Rough figures, taken from calculations and perturbed at random

Within approximate HSE06, a tin substitutional paired with interstitial silicon (Sn_Si–Si_i) in diamond cubic silicon is found to have an E_bind (positive means attraction) for neutral defects of 0.16 eV.
Within approximate HSE06, a substitutional tantalum impurity at the hafnium site paired with a substitutional yttrium impurity at the hafnium site (TaHf–YHf) in ordered Hf0.5Zr0.5O2 (Pc) (an ordered alloy) is found to have an E_bind (positive means attraction) for Ta_Hf^0 + Y_Hf^-1 → (Ta_Hf–Y_Hf)^-1 of 0.2 eV.